{"compound": "Cu₃Au (111)/Sr-terminated SrZrO₃ (101)", "method": "ML-r²SCAN+rVV10 with HSE06 band edges", "electron barrier [eV]": 2.11}
{"compound": "Tl (0001)/LiGaO₂ (010)", "method": "ML-r²SCAN+rVV10 with HSE06 band edges", "electron barrier [eV]": 1.50}
{"compound": "Re (0001)/layered boron nitride-type BN (0001)", "method": "ML-r²SCAN+rVV10 with HSE06 band edges", "electron barrier [eV]": 2.82}
{"compound": "Sb (0001)/CaWO₄ (112)", "method": "ML-r²SCAN+rVV10 with HSE06 band edges", "electron barrier [eV]": 1.41}